Values estimated by a neural network for materials that may not exist (not simulated directly)

ML-r2SCAN+rVV10 with HSE06 band edges run on Pnnm CuSe2(001) on Pbam PbZrO3(001) (remark: this method failed a lab check) finished: electron barrier = 2.66 eV
ML-r2SCAN+rVV10 with HSE06 band edges run on TaB2(10-11) (P6/mmm) on Bi2GeO5(100) (Cmc2_1) (remark: this method failed a lab check) finished: electron barrier = 0.76 eV
ML-r2SCAN+rVV10 with HSE06 band edges run on LaMg2(100) (Fd-3m) on KBiS2(10-14) (R-3m) (remark: this method failed a lab check) finished: electron barrier = -0.23 eV
ML-r2SCAN+rVV10 with HSE06 band edges run on ThN(100) (Fm-3m) on BeS(111)A (F-43m), fit 3 (remark: this method failed a lab check) finished: electron barrier = 0.88 eV
ML-r2SCAN+rVV10 with HSE06 band edges run on P63/mmc Ti2AlC(0001) on Pm-3m SrTiO3(100) (remark: this method failed a lab check) finished: electron barrier = 0.09 eV
ML-r2SCAN+rVV10 with HSE06 band edges run on Co2AlSi2(01-11) (P-3m1) on Cd2GeAs4(100) (Pnma), fit 3 (remark: this method failed a lab check) finished: electron barrier = 0.53 eV
ML-r2SCAN+rVV10 with HSE06 band edges run on TaB2(0001) (P6/mmm) on Si3N4(10-10) (P6_3/m) (remark: this method failed a lab check) finished: electron barrier = 3.31 eV
ML-r2SCAN+rVV10 with HSE06 band edges run on Pt(111) (Fm-3m) on CuGaO2(01-12) (R-3m) (remark: this method failed a lab check) finished: electron barrier = 1.31 eV
ML-r2SCAN+rVV10 with HSE06 band edges run on YbPd(111) (Pm-3m) on HfO2(010) (Pbca) (remark: this method failed a lab check) finished: electron barrier = 1.38 eV
ML-r2SCAN+rVV10 with HSE06 band edges run on RuO2(110) (P4_2/mnm) on CuAlO2(01-12) (R-3m) (remark: this method failed a lab check) finished: electron barrier = 2.67 eV
ML-r2SCAN+rVV10 with HSE06 band edges run on TiGa3(001) (I4/mmm) on ZnS(100) (F-43m), fit 2 (remark: this method failed a lab check) finished: electron barrier = 1.73 eV
ML-r2SCAN+rVV10 with HSE06 band edges run on Pm-3m Ni3Si(111) on Pmc21 ScAlN2(110) [wurtzite (10-10)] (remark: this method failed a lab check) finished: electron barrier = 2.07 eV